formula & method & n-type Schottky barrier [eV] \\
\hline
RuAl(110) on K-ended KMgF3(001) (cubic perovskite structure) & ML-r²SCAN+rVV10 with HSE06 band edges & 4.9 \\